1. CaAlVO5 (C2/c): ML-r2SCAN m_e* 2.30 m_0
2. KTb2CuS4 (Cmcm): ML-r2SCAN electronic contribution to the dielectric constant 5.90
3. KAg5Te2Se (P4_2/mnm): ML-r²SCAN+rVV10 bulk modulus 39.2 GPa
4. MnIr8Sn7O32 (C2): ML-HSE06 estimated E_g 0.33 eV
5. Pbcn MgNb2O6(100) on R-3m Ac2Te2S(0001): ML-r²SCAN+rVV10 with HSE06 band edges valence band offset E_v(MgNb2O6) − E_v(Ac2Te2S) -2.33 eV
6. I-4 ZnIn2Se4(100) on P63/mmc BN(0001): ML-r²SCAN+rVV10 with HSE06 band edges valence band offset E_v(ZnIn2Se4) − E_v(BN) -0.21 eV
7. Ir2OMo (Fm-3m): ML-r²SCAN, quasi-harmonic to first order r2SCAN-calculated average linear thermal expansivity at T = 300 K 7.2 ×10⁻⁶ K⁻¹
8. Sr2MgBiSb (Cmc2_1), substitutional oxygen on the antimony site, under the most favorable growth conditions for the defect: ML-r²SCAN+rVV10 with HSE06 band edges (remark: further charges may be stable) defect formation energy at mid-gap 2.64 eV
9. Na4AlNH4 (R3m): ML-r²SCAN+rVV10 m_e* 0.43 m_0
10. CsAgO (Cmcm): ML-r²SCAN and r²SCAN+rVV10 electronic contribution to the dielectric constant 3.83
11. KTb14VIn2N18 (P-1): ML-r2SCAN (remark: without LO-TO splitting) ω_max(Γ) 692 cm⁻¹
12. amorphous Ti40Nb38Si22 oxide: ML-r²SCAN with HSE06's shift (remark: a learned potential made the glass; this method failed a lab check) estimated Tauc gap 4.23 eV